Machine-learning estimates, not calculations

{"compound": "3C-SiC", "system": "Mn at a Si site beside substitutional Ag on the Si sublattice", "method": "ML-predicted HSE06", "remark": "shallow levels aren't counted", "(+1/0) level measured from the valence band maximum [eV]": 0.51}
{"compound": "α-quartz SiO2", "system": "interstitial Cr next to interstitial Na", "method": "ML-estimated HSE06", "binding energy (positive if they attract) (Cr_i(0) + Na_i(-1) → Cr_i–Na_i(-1)) [eV]": 1.14}
{"compound": "rhombohedral LiTaO3", "system": "S substituting O and migrating via a O vacancy [0]", "method": "surrogate r2SCAN", "migration barrier [eV]": 3.44}
{"compound": "monoclinic HfO2", "system": "In on Hf's site next to interstitial O", "method": "surrogate HSE06", "binding energy (attraction positive) for In_Hf(-1) + O_i(+1) → In_Hf–O_i(0) [eV]": 0.57}
{"compound": "GeO2", "system": "Fe_i^+2, rutile", "method": "surrogate r2SCAN", "energy barrier for diffusion (excluding formation) [eV]": 0.62}
{"compound": "Cu2O", "space_group": "Pn-3m", "system": "Zn_Cu-Be_i complex", "method": "ML-estimated HSE06", "remark": "shallow levels aren't counted", "transition level above valence band (+2/+1) [eV]": 0.43}
{"compound": "wurtzite ZnO", "system": "Cl on the O sublattice directly beside Ge on the Zn sublattice", "method": "ML-estimated HSE06", "binding energy (positive if they attract) (Cl_O(+1) + Ge_Zn(0) → Cl_O–Ge_Zn(+1)) [eV]": 0.05}
{"compound": "SnO", "system": "Cr_i in charge state 0, tetragonal", "method": "ML-r2SCAN", "long-range migration barrier [eV]": 0.8}
{"compound": "AlAs", "system": "Li on Al moving with a neighbouring V_Al with charge -5, zinc-blende", "method": "ML-r2SCAN", "migration energy [eV]": 1.65}
{"compound": "monoclinic ZrO2", "system": "complex of barium substituting for zirconium and a Si_Zr substitution", "method": "ML-HSE06", "binding energy associated with Ba_Zr(0) + Si_Zr(+1) → Ba_Zr–Si_Zr(+1) [eV]": 1.65}
{"compound": "orthorhombic Si2N2O", "system": "F substituting for O next to substitutional S on the O site", "method": "estimated HSE06", "defect-pair binding energy for F_O(+1) + S_O(0) → F_O–S_O(+1) [eV]": 0.22}
{"compound": "zinc-blende InP", "system": "one F atom in place of a host P atom adjacent to substitutional N on the P site", "method": "ML-estimated HSE06", "Fermi-level-dependent binding energy at the valence band's top [eV]": 0.23}
{"compound": "Al2O3", "space_group": "R-3c", "system": "sodium migration by the vacancy mechanism, corundum, on Al's site, paired with a vacancy of Al, charge -5", "method": "ML-r2SCAN", "migration energy [eV]": 2.44}
{"compound": "wurtzite GaN", "space_group": "P63mc", "system": "substitutional B on the Ga sublattice next to a K_i interstitial", "method": "ML-predicted HSE06", "neutral-state association energy [eV]": 0.34}
{"compound": "NiSi", "space_group": "Pnma", "system": "vacancy-mediated lutetium diffusion, orthorhombic, on Si's site, paired with a vacancy of Si", "method": "ML-estimated r2SCAN", "kinetic barrier to long-range diffusion [eV]": 2.09}
{"compound": "Mo", "space_group": "Im-3m", "system": "substitutional P on the Mo sublattice diffusing with a Mo vacancy, bcc", "method": "surrogate r2SCAN", "rate-limiting migration barrier [eV]": 1.46}